an ML model of a dielectric-dependent hybrid+SOC gives the interface of lead titanate with KTaxNb1−xO3 (x = 0.5) (substrate: PrScO3(001)) (remark: this method failed a lab check) a VBM of PbTiO3 relative to KTa0.5Nb0.5O3 of 1.0 eV. ML-r2SCAN meta-GGA gives Ru dissolved in Al at 800 K a free energy of grain boundary segregation of -0.5 eV. ML-HSE06 hybrid DFT gives Sm3TaO7 (C2) an optical permittivity ε_opt of 4.0. an ML model of a dielectric-dependent hybrid+SOC predicts that the interface of SrTixGe1−xO3 (x = 0.75) with KxAg1−xTaO3 (x = 0.5) (substrate: K0.5Ag0.5NbO3(001)) (remark: this method failed a lab check) has a CBM of K0.5Ag0.5TaO3 relative to SrTi0.75Ge0.25O3 of 0.0 eV. ML-r2SCAN meta-GGA gives hexagonal Sc4AuC2Se (P-6m2) a rigidity modulus of 59 GPa. ML-r2SCAN meta-GGA predicts that olivine-type NaYGeO4 has a hole mass of 4 m_e. ML-HSE06 hybrid DFT gives tetragonal Na2SrCu2Mo3O12 (I4_1/acd) a predicted energy band gap of 2.4 eV. ML-r2SCAN+rVV10 predicts that the (100) surface of monoclinic Ba2AlAmO5 (P2_1) has an E_vac − E_VBM of 2.8 eV. ML-r2SCAN+rVV10 predicts that the (101) surface of tetragonal YAu3Ge (P4mm) has a surface formation energy of 1.1 J/m^2. ML-HSE06+SOC predicts that the interface of In0.625Al0.1875Ga0.1875As with InxAl1−xSb (x = 0.1875) (substrate: InP(001)) (remark: this method failed a lab check) has a VBM of In0.625Al0.1875Ga0.1875As relative to In0.1875Al0.8125Sb of -0.7 eV. ML-r2SCAN+rVV10 gives the (211) surface of cubic CsKLi2SeSO8 (P23) (from the bulk band edges) an E_vac − E_VBM of 6.8 eV. ML-r2SCAN meta-GGA predicts that the (001) surface of orthorhombic LiLa6Co6Si9Ge4 (F222) has a surface formation energy of 1.1 J/m^2.